{"compound": "GeCu3O4", "space_group": "Pmn21", "method": "ML-r2SCAN", "incompressibility [GPa]": 107}
{"compound": "amorphous Zr75Te22Li3 oxide", "method": "ML-r2SCAN", "remark": "a learned potential made the glass", "static dielectric constant": 21.2}
{"compound": "Ga2Co7Sb2Mo3As6", "space_group": "P-6m2", "method": "ML-r2SCAN", "formation enthalpy [eV/atom]": -0.15}
{"compound": "CrSO3·3H2O", "space_group": "P212121", "method": "ML-r2SCAN+U+rVV10", "CBM effective mass [m0]": 13.2}
{"compound": "NaScMn4Co4Bi4Te2", "space_group": "P3m1", "method": "ML-r2SCAN", "predicted band-gap energy [eV]": 0.00}
{"compound": "AlInO3", "space_group": "P63/mmc", "system": "point defect Mg_In, at the chemical potential limit most favorable to the defect", "method": "ML-r2SCAN with HSE06 band edges", "remark": "further charges may be stable", "formation energy for EF in the middle of the band gap [eV]": 0.76}
{"compound": "Bi5W2O11Cl5", "space_group": "P-1", "method": "ML-r2SCAN+D4", "shear modulus G [GPa]": 32.6}
{"compound": "a-SiPC (atomic ratio Si:P:C = 54:37:9, ρ = 3.221 g/cm³)", "method": "ML-r2SCAN+rVV10", "remark": "a learned potential made the glass", "energy of formation ΔEf [eV/atom]": 0.19}
{"compound": "film of NiAl(110) on TaN-terminated TaN(0001) (ε-TaN type)", "method": "ML-r2SCAN+rVV10", "remark": "this method failed a lab check", "work of separation [J m-2]": 2.38}
{"compound": "GaAl3Te6", "space_group": "P-1", "method": "ML-r2SCAN", "mean κ_lat at room temperature with no phonon–isotope scattering (r2SCAN phonon BTE) [W/(m·K)]": 1.69}
{"compound": "a-Ta–Sr–La–O (23.3 at.% Ta, 6.4 at.% Sr, 2.2 at.% La and 68.1 at.% O)", "method": "an ML model of a learned potential", "density ρ [g cm⁻³]": 6.09}
{"compound": "CaI2(0001) (P-3m1)/Cu3TaS4(110) (P-43m) heterostructure", "method": "ML-r2SCAN+rVV10 with HSE06 band edges", "barrier height for holes going from the film to the substrate [eV]": -1.95}
{"compound": "PtTe16Se7O56", "space_group": "Pm", "method": "ML-r2SCAN+rVV10", "predicted band-gap energy [eV]": 1.66}
{"compound": "Zr3Te(110) (I-4)/SrHCl(001) (P4/nmm) stack", "method": "ML-r2SCAN+rVV10", "remark": "this method failed a lab check", "work of separation [J m-2]": 0.72}
{"compound": "SrSe6S4", "space_group": "P2/m", "method": "ML-r2SCAN", "incompressibility [GPa]": 13.8}
{"compound": "a-Hf–Ti–La–O (17.1 at.% Hf, 11.6 at.% Ti, 5.5 at.% La and 65.8 at.% O)", "method": "ML-r2SCAN with HSE06's shift", "remark": "a learned potential made the glass; this method failed a lab check", "predicted Tauc gap [eV]": 4.39}